Neural-network predictions for materials that may not exist

compound, method, remark, valence offset (film less substrate) [eV]
"LaOF(001) [P4/nmm] with a BiVO4(010) [C2/c] overlayer, lattice match 2", ML-r²SCAN+rVV10 with HSE06 band edges, -, -0.17
Fm-3m SrCl2(110) on Fm-3m K2O(111), ML-r²SCAN+rVV10 with HSE06 band edges, -, -3.22
"Fm-3m Mg2Si(110) on Imma MgB7(001), fit 2", ML-r²SCAN+rVV10 with HSE06 band edges, -, 1.00
MoTe2(0001) [P63/mmc] with a RbErO2(10-14) [R-3m] overlayer, ML-r²SCAN+rVV10 with HSE06 band edges, 4f levels left out, -0.32
PbBi2S4(100) [Pnma] with a ZnAl2O4(111) [Fd-3m] overlayer, ML-r²SCAN+rVV10 with HSE06 band edges, -, -1.54
V2MoO8(010) [Cmm2] with a CaZrO3(010) [Pnma] overlayer, ML-r²SCAN+rVV10 with HSE06 band edges, -, -0.44
RbLaS2(0001) [R-3m] with a ZnTe(100) [F-43m] overlayer, ML-r²SCAN+rVV10 with HSE06 band edges, -, -0.71
SiO2(001) [P41212] with a Bi2In4S9(101) [P21/m] overlayer, ML-r²SCAN+rVV10 with HSE06 band edges, -, 2.59